Rough figures, taken from calculations and perturbed at random

[approximate HSE] A-type lanthanum oxide, pair made of a Hf-for-La substitution and interstitial O (Hf_La–Oᵢ): ε(+1/-1) − Ev = 1.87 eV
[approximate HSE] zincblende gallium phosphide, pair made of a Zn-for-Ga substitution and interstitial H (Zn_Ga–Hᵢ): binding energy of the complex (energy released on pairing) for neutral pair from neutral constituents = 2.63 eV
[approximate HSE] β-Si3N4 [P63/m], Al on Si's site next to O on N's site (remark: the host may rearrange around O_N(0)): binding energy of the complex (energy released on pairing) for neutral pair from neutral constituents = 4.91 eV
[approximate HSE] argutite (germanium dioxide), pair made of a N-for-O substitution and a N-for-O substitution (NO–NO) (remark: the host may rearrange around N_O–N_O(+4); the host may rearrange around N_O(+4)): binding energy of the complex (energy released on pairing) for (N_O–N_O)[+4] formed from N_O[0] + N_O[+4] = 3.59 eV
[approximate HSE] IGZO (InGaZnO₄) [P2/m], pair made of a N-for-O substitution and an In-site vacancy (NO–VIn), modeled as an ordered alloy (remark: N_O–v_In(+2) may not be converged): ε(+2/+1) − Ev = 2.3 eV
[approximate HSE] BAs [F-43m], P migration by the interstitial mechanism, zinc-blende, charge +1: three-dimensional migration energy = 1.12 eV
[approximate HSE] diamond cubic silicon [Fd3̄m], pair made of Au at a substitutional site and B at a substitutional site (AuSi–BSi): binding energy of the complex (energy released on pairing) for (Au_Si–B_Si)[-2] formed from Au_Si[-1] + B_Si[-1] = -0.28 eV
[approximate HSE] diamond-cubic germanium, pair made of P at a substitutional site and Si at a substitutional site (PGe–SiGe): binding energy of the complex (energy released on pairing) for neutral pair from neutral constituents = -0.12 eV
[approximate HSE] monoclinic hafnium oxide, pair made of a La-for-Hf substitution and a Zr-for-Hf substitution (LaHf–ZrHf): binding energy of the complex (energy released on pairing) for (La_Hf–Zr_Hf)[-1] formed from La_Hf[-1] + Zr_Hf[0] = -0.13 eV
[approximate HSE] wurtzite zinc oxide [P6₃mc], pair made of a Mg-for-Zn substitution and interstitial Li (Mg_Zn–Liᵢ): binding energy of the complex (energy released on pairing) for (Mg_Zn–Liᵢ)[+1] formed from Mg_Zn[0] + Liᵢ[+1] = -0.15 eV
[approximate HSE] zincblende gallium antimonide [F4̄3m], pair made of a Zn-for-Ga substitution and a Sb-site vacancy (ZnGa–VSb) (remark: v_Sb can rearrange into a lower defect): binding energy of the complex (energy released on pairing) for (Zn_Ga–V_Sb)[+2] formed from Zn_Ga[-1] + V_Sb[+1] + 2 h⁺ = 0.6 eV
[approximate r²SCAN] fcc rhodium [Fm3̄m], C hopping between interstitial positions: three-dimensional migration energy = 1.29 eV
[approximate HSE] wurtzite GaN [P63mc], Li on Ga's site next to Mn on Ga's site: binding energy of the complex (energy released on pairing) for neutral pair from neutral constituents = 2.13 eV
[approximate HSE] bixbyite indium oxide [Ia3̄], pair made of a C-for-O substitution and a Zr-for-In substitution (CO–ZrIn): binding energy of the complex (energy released on pairing) for (C_O–Zr_In)[0] formed from C_O[+2] + Zr_In[+1] + 3 e⁻ = -0.37 eV
[approximate HSE] corundum (alumina), pair made of a Si-for-Al substitution and a Ti-for-Al substitution (SiAl–TiAl): ε(+1/0) − Ev = 5.58 eV
[approximate HSE] 4H-SiC [P63mc], Cl on C's site next to interstitial C (remark: Cl_C–C_i(0) has rearranged away from the named sites; Cl_C–C_i(-1) has rearranged away from the named sites): Ec − ε(0/-1) = 0.05 eV
[approximate HSE] beta-gallium oxide [C2/m], pair made of a Hf-for-Ga substitution and an In-for-Ga substitution (HfGa–InGa): binding energy of the complex (energy released on pairing) for neutral pair from neutral constituents = 0.34 eV
[approximate HSE] wurtzite aluminum nitride [P6₃mc], pair made of a S-for-N substitution and a Si-for-Al substitution (SN–SiAl): binding energy of the complex (energy released on pairing) for (S_N–Si_Al)[+1] formed from S_N[0] + Si_Al[+1] = 0.4 eV
[approximate HSE] alpha-quartz SiO2 [P3221], S on O's site next to S on O's site: binding energy of the complex (energy released on pairing) for (S_O–S_O)[+2] formed from S_O[+1] + S_O[+1] = 0.75 eV
[approximate HSE] CuAu-I ordered In₀.₅Ga₀.₅As [P4̄m2], pair made of a Sn-for-In substitution and an In-site vacancy (SnIn–VIn), modeled as an ordered alloy (remark: Sn_In–v_In can rearrange into a lower defect; v_In can rearrange into a lower defect): binding energy of the complex (energy released on pairing) for (Sn_In–V_In)[0] formed from Sn_In[+1] + V_In[-1] = 0.02 eV
[approximate HSE] monoclinic zirconia [P2₁/c], pair made of a Sr-for-Zr substitution and a Ti-for-Zr substitution (SrZr–TiZr) (remark: the host may rearrange around Sr_Zr–Ti_Zr(0); the host may rearrange around Sr_Zr(0)): binding energy of the complex (energy released on pairing) for neutral pair from neutral constituents = 0.73 eV
[approximate HSE] cubic calcium fluoride, pair made of a Ca-site vacancy and interstitial F (V_Ca–Fᵢ) (remark: the host may rearrange around v_Ca–F_i(+2); the host may rearrange around v_Ca–F_i(+1)): ε(+2/+1) − Ev = 0.71 eV
[approximate HSE] cubic Y2O3 [Ia-3], Ge on Y's site next to interstitial H: binding energy of the complex (energy released on pairing) for (Ge_Y–Hᵢ)[-2] formed from Ge_Y[-1] + Hᵢ[-1] = -0.22 eV
[approximate HSE] HfZrO4 [Pc], La on Hf's site next to W on Hf's site, an ordered alloy: binding energy of the complex (energy released on pairing) for (La_Hf–W_Hf)[0] formed from La_Hf[-1] + W_Hf[+1] = 0.16 eV